ML-r2SCAN meta-GGA predicts that LaPt2CuGa (001) (I-4m2) has a specific surface energy of 1.33 J m-2.
ML-r2SCAN+rVV10 with HSE06 band edges predicts that I-42d CaGeN2(001) on P63/mmc MoS2(0001) has a valence band discontinuity ΔE_v (positive if higher in the film) of -0.04 eV.
ML-r2SCAN meta-GGA gives Tl-doped Ni at 800 K a GB segregation free energy of -0.96 eV.
ML-HSE06 on a learned potential's paths predicts that oxygen vacancy (Vac_O) diffusion in CaBiZnVO6 (Pnma) (ion charge: -2, path: the easiest) has an activation barrier for hopping of 0.58 eV.
ML-r2SCAN with HSE06 band edges gives WIr3 on AlN(10-10) (remark: this method failed a lab check) an electron barrier height of 3.04 eV.
ML-r2SCAN+rVV10 predicts that the SnTe2 bilayer (remark: this method failed a lab check) has a separation energy per unit area of 0.323 J m-2.
ML-r2SCAN meta-GGA predicts that Ta5Sb8 (I4/mcm) has a formation energy of -0.08 eV atom⁻¹.
ML-r2SCAN meta-GGA predicts that CdMo2S4 (101) (P-1) has an ionization potential of 4.99 eV.
ML-r2SCAN meta-GGA predicts that aluminum tantalate (221) (P2/c) has a specific surface energy of 1.33 J m-2.
ML-r2SCAN meta-GGA gives InGaAs2(110) contacted by Pt3Te4 an interface energy of 0.47 J m-2.
ML-r2SCANh gives Mg3BeCd2S6 (Cm) a predicted VBM–CBM gap of 3.70 eV.
ML-r2SCAN meta-GGA gives La3AuO6 (P-1) a m_h of 2.56 m_e.
ML-r2SCAN meta-GGA predicts that BaTeF6 (C2/m) has a m_h of 2.05 m_e.
ML-r2SCAN+rVV10 predicts that a MgPSe3(0001)/HfS2(0001) junction (remark: this method failed a lab check) has a work of separation per unit area of 0.24 J m-2.
ML-r2SCAN meta-GGA gives Ag3(AsO4)2 (P21/c) a predicted VBM–CBM gap of 0.32 eV.
ML-r2SCAN meta-GGA predicts that FrSbPb (P4/nmm) has a formation energy of -0.39 eV atom⁻¹.